formula & space group & functional & result \\
\hline
orthorhombic Bi$_{2}$Nb$_{2}$O$_{9}$Zn & Cmc2$_{1}$ & ML-r2SCAN & largest electromechanical coupling k_t² 37.48 % \\
orthorhombic BBa$_{3}$CCl$_{2}$N & Pnma & ML-r2SCAN & F$_{vib}$(1000 K) -370 meV atom⁻¹ \\
monoclinic H$_{13}$INi$_{19}$O & P2$_{1}$ & ML-r2SCAN+rVV10 & cohesion energy 3.87 eV per atom \\
monoclinic Na$_{3}$O$_{4}$Ta & P2/c & ML-r2SCAN & maximum phonon wavenumber 772 cm^-1 \\
Hf2Ni9Ge3B6 & P-31m & ML-r2SCAN & cohesion energy 5.56 eV per atom \\
BaVC4 & P-421m & ML-r2SCAN & net magnetization 0.001 μB/atom \\
rhombohedral Gd$_{2}$InPt$_{2}$ & R-3m & ML-r2SCAN & minimum reflectance of the dip 37.8 % \\
Y6CrSb2PPdSe6 & P4/mmm & ML-r2SCAN+rVV10 & ρ$_{0λ}$ along the best axis 28.0 ×10⁻¹⁶ Ω m² \\